Estimates, from a fitted model

Columns: ML-estimated Debye temperature [K]; ML-estimated temperature of fusion [kelvins]; ML-estimated highest phonon frequency [cm⁻¹]
Ni4Sb2.81Sn9.19 = 245, 906, 210
Hg2SiS4 = 189, 1010, 550
V0.82Ta0.18 = 314, 2048, 320
CdI = 123, 691, 140
Mn2Pd = 338, 1561, 250
TlTe2 = 128, 658, 140
Ir2AlC = 301, 1920, 590
YbGe3 = 292, 1107, 230
Mn2CdSeS4 = 261, 1133, 370
Os1.02Mo0.87Pt0.11P0.92As0.08 = 371, 1927, 460
BaBi2 = 142, 1126, 110
NbZrPt = 258, 2051, 250
Im-3m Mo0.94Pt0.06 = 412, 2509, 280
LaFSi3 = 393, 1348, 450
Fm-3m ScAlSe2 = 294, 1564, 340
RhGdSi = 285, 1893, 330
Ba2.1Mn0.9As2 = 204, 1501, 240
Ni5P2 = 389, 1350, 410
TmGe2Pd = 278, 1423, 240
Ba0.92Ni4Sb1.52Sn10.48 = 245, 1048, 210
V0.2Ta0.8 = 254, 2594, 230
Ru2Pd7 = 334, 1622, 210
Ca1.6Eu0.4Cu6P5 = 302, 1368, 360
Fe0.82Rh1.18 = 389, 1715, 250